# ML estimates for real and hypothetical materials (not simulated directly)

1. As2GaLiSbSi4 (01-13) surface (space group P3m1): ML-r2SCAN+rVV10 specific surface energy 0.9 J/m²
2. Y6HfRh5 (space group Cmmm), (110) surface: ML-DFT (r2SCAN) specific surface energy 1.4 J/m²